Machine-learning estimates, not calculations

surrogate r2SCAN predicts that W_Ga + V_Ga complex carrying total charge -2 in β-Ga2O3 has a long-range migration barrier of 2.76 eV.

ML-estimated HSE06 gives an extra, interstitial Ni atom beside a Ti atom occupying a Hf site in monoclinic HfO2 a binding energy (positive if they attract) (Fermi level at mid-gap) of 0.41 eV.

ML-HSE06 gives Ti on In's site next to interstitial Fe in bixbyite In2O3 in Ia-3 (remark: shallow levels aren't counted) a transition level below conduction band (+4/+3) of 2.16 eV.

surrogate HSE06 gives Zn substituting for C beside B replacing a C atom in 4H-SiC in P63mc (remark: shallow levels aren't counted) a transition level above valence band (+1/0) of 0.82 eV.